compound, symmetry, theory, K/G
Sc2Ni5GaB2, No. 187, ML-r2SCAN meta-GGA, 2.25
LaYIrO6, No. 163, ML-r2SCAN meta-GGA, 2.67
Sc4Mg3Pd, No. 123, ML-r2SCAN meta-GGA, 2.09
Na5Cr3Cu6F32, P-1, ML-r2SCAN meta-GGA, 1.90
La2MgNi4Sn3, No. 115, ML-r2SCAN meta-GGA, 3.56
CaY4Rh5, No. 123, ML-r2SCAN meta-GGA, 2.75
Y3LaO6, Ia-3, ML-r2SCAN meta-GGA, 2.40
Th3Se2O2, No. 2, ML-r2SCAN meta-GGA, 2.25
Cr8InTePd2S16, No. 216, ML-r2SCAN meta-GGA, 3.02
Sc4PdGa12, No. 221, ML-r2SCAN meta-GGA, 1.76
MgZnGaIr5, No. 139, ML-r2SCAN meta-GGA, 2.20
NaAl2IrO6, P21/c, ML-r2SCAN meta-GGA, 1.77
Rb4Sc9Ge2W3O27, No. 4, ML-r2SCAN+U, 1.85
Cs2Bi2MnS5, No. 62, ML-r2SCAN+rVV10, 1.70
PtTe2S6, No. 5, ML-r2SCAN+rVV10, 2.14
SrGe8Ru15, No. 119, ML-r2SCAN meta-GGA, 2.25
CsBiF3, No. 140, ML-r2SCAN meta-GGA, 3.05
Sr3Ni7P2, No. 166, ML-r2SCAN meta-GGA, 2.32
Sr2CuSn6, Amm2, ML-r2SCAN meta-GGA, 1.60
KAl3Zn2RhO9, No. 31, ML-r2SCAN meta-GGA, 2.13
C2F8Cl2CuSi4, No. 15, ML-r2SCAN+rVV10, 1.74
NaLuF4, No. 176, ML-r2SCAN meta-GGA, 2.12
Mn2Fe2Ir2ZnAl, No. 115, ML-r2SCAN meta-GGA, 2.34
NaGd2VO6, No. 88, ML-r2SCAN meta-GGA, 2.50
LaFeSn5, No. 123, ML-r2SCAN meta-GGA, 2.03
Ge2Sb3Au3S13, No. 148, ML-r2SCAN+rVV10, 2.07
Sr3Bi3AsPt2, P63mc, ML-r2SCAN+rVV10, 2.60
AgRuS4, No. 88, ML-r2SCAN meta-GGA, 2.76
MgRh4ZnGa2, No. 123, ML-r2SCAN meta-GGA, 1.98
Sc3TcN, No. 221, ML-r2SCAN meta-GGA, 2.17
CaZr3Al2, No. 42, ML-r2SCAN meta-GGA, 1.72
CaZn2GaF8, No. 12, ML-r2SCAN meta-GGA, 2.93